However they are worded, all statements below give machine-learned estimates of the named method's results, not calculations or measurements. Some random noise has been added.

The value we adopt for the ML-predicted DFT (r2SCAN) interfacial work of separation (both surfaces relaxed, impurity retained by the one that binds it more strongly) of the Cu (111)/LaGaO3 (100) stack with aluminum at a coverage of 0.41 ML between the layers (remark: not checked against measurements) is 1.9 J m⁻².
Next is a defect pair of zinc in an interstitial position and ruthenium in an interstitial position in cubic yttrium(III) oxide, where ML-predicted hybrid DFT (HSE06) puts the binding energy (positive if they attract) (between neutral defects) at 1.2 eV.
Turning to YNi (relaxed from COD 2106095) on Si (001) with interstitial lithium at the interface (remark: an idealized interface), the ML-predicted DFT (r2SCAN) interface segregation energy (referenced to the dopant inside the semiconductor, negative if the best interface site attracts it) amounts to -0.6 eV.
When the Nb_Y–P_O center in cubic yttria (Ia3̄) is treated with ML-predicted hybrid DFT (HSE06), the association energy (positive = bound) for neutral defects is about 5.2 eV.
The ML-predicted hybrid DFT (HSE06) prediction for the trap binding energy (last interstitial only, all species neutral, positive if trapped) of the Li_i defect bound to a vacancy decorated with three S on adjacent substitutional sites in silicon-I is 1.76 eV.
According to ML-predicted r2SCAN+rVV10, the relaxed interfacial work of separation for the La (111)/Ti-terminated TiB2 (0001) stack with a sheet density of 4.2e14 zirconium atoms per cm² between the layers (remark: this method has passed no lab check, and failed one on pairs that react) equals 2.6 J m⁻².
For the dopant segregation energy (positive if the dopant prefers the semiconductor interior to every interface site) of the W_i defect at the interface that Si (001) forms with LaSn3 (remark: an idealized interface), ML-predicted DFT (r2SCAN) yields -2.31 eV.
Based on ML-predicted DFT (r2SCAN), the bulk-to-interface transfer energy (dopant energy at the best interface site minus that in the semiconductor) for a substitutional nitrogen atom at the interface of Si (001) with an overlayer of Ti2Cu3 (relaxed from COD 1525232) (remark: an idealized interface) is estimated at -4.0 eV.
The ML-predicted r2SCAN+rVV10 data give the relaxed work of separation (cost per unit area of detaching the film, with the impurity on the more favourable face) for Ru-terminated RuSi (111) coated with Ag (001), with a sheet density of 1.3e15 chlorine atoms per cm² at the boundary (remark: this method has passed no lab check, and failed one on pairs that react) as 2.0 J m⁻².
With exchange and correlation described by ML-predicted hybrid DFT (HSE06), the binding energy (positive if they attract) (between neutral defects) for Zr on Hf's site next to interstitial Cu in monoclinic HfO2 (P21/c) is 0.9 eV.
The ML-predicted r2SCAN+rVV10 data give the work of adhesion (energy per area to part the interface into relaxed surfaces, leaving the impurity where the energy is lower) for an interface holding 10.1 sulfur atoms per square nanometre between Al (001) and MgO (001) (remark: this method failed a lab check: a work of adhesion's change between two substrates) as about 0.34 J m⁻².
ML-predicted DFT (r2SCAN) puts the segregation energy (negative when the best interface site is more stable than a site inside the semiconductor) for an extra cobalt atom between lattice sites at an interface site in the PdSi (MnP type)/Si (110) stack (remark: an idealized interface) at about -1.6 eV.
Evaluating the interfacial segregation energy (energy at the preferred interface site, taking the semiconductor interior as zero) for the ErSi/Si (110) heterointerface hosting one chlorine atom in an interstitial position (remark: an idealized interface) with ML-predicted DFT (r2SCAN) gives -3.9 eV.
If ML-predicted hybrid DFT (HSE06) is used for In on Ti's site next to P on O's site in anatase TiO2 (I41/amd), the resulting pairing energy (neutral pair from neutral constituents, energy released on pairing) is 1.5 eV.
